Properties predicted by machine learning for known or invented materials.

We ran ML-DFT (r2SCAN) on ZrO2 covered by NiSc (remark: a learned potential made the glass; this method failed a lab check) and found that its effective work function is 3.6 eV.

When PbPaBr6(10-17) surface (space group No. 148) is calculated with ML-r2SCAN+rVV10, the surface energy is 0.2 J/m2.

We ran ML-DFT (r2SCAN) on Hf6PtAs2 (space group No. 189) and found that its bulk modulus is 151 GPa.

We ran ML-DFT (r2SCAN) on La2Au4AlGe3 (space group No. 115) and found that its shear modulus is 40 GPa.